ML-r²SCAN predicts that AsLa4Sb3 in Cmmm, orthorhombic has an optical reflectivity R at 633 nm of 34.1 %.
ML-r²SCAN gives La3Ca3Pd2Cu in P-62m an optical reflectivity R at 633 nm of 63.4 %.
ML-r²SCAN gives AlAu10La4Sc3 in C2/m, monoclinic an optical reflectivity R at 633 nm of 58.1 %.
ML-r²SCAN predicts that AlMg2Ni3 in P6_3/mmc, hexagonal has an optical reflectivity R at 633 nm of 65.2 %.
ML-r²SCAN gives Co4Sc3Si4 in Immm, orthorhombic an optical reflectivity R at 633 nm of 51.0 %.
ML-r²SCAN predicts that Mg3Ir3Cu2Si in P-6m2 has an optical reflectivity R at 633 nm of 56.3 %.
ML-r²SCAN predicts that Al4As4Ba3 in C2/m, monoclinic has an optical reflectivity R at 633 nm of 36.4 %.
ML-r²SCAN predicts that Au6InLa2 in P-3m1, trigonal has an optical reflectivity R at 633 nm of 65.4 %.
ML-r²SCAN predicts that Co4CrTa in F-43m, cubic has an optical reflectivity R at 633 nm of 59.7 %.
ML-r²SCAN predicts that Mg3NiIr2Ga3 in P-62m has an optical reflectivity R at 633 nm of 64.3 %.
ML-r²SCAN gives B2CaO2Ru5 in P4/mbm, tetragonal an optical reflectivity R at 633 nm of 52.5 %.
ML-r²SCAN predicts that CaPt4Sn6 in P-6m2, hexagonal has an optical reflectivity R at 633 nm of 59.1 %.
ML-r²SCAN gives MgHfTaIr2 in I-4m2 an optical reflectivity R at 633 nm of 46.7 %.
ML-r²SCAN gives LaAu2Al in Pnma an optical reflectivity R at 633 nm of 58.6 %.
ML-r²SCAN gives Cu2Se3Tl in Cmc2_1, orthorhombic an optical reflectivity R at 633 nm of 23.2 %.
ML-r²SCAN gives Zn4Rh2Ga5 in P2/m an optical reflectivity R at 633 nm of 61.1 %.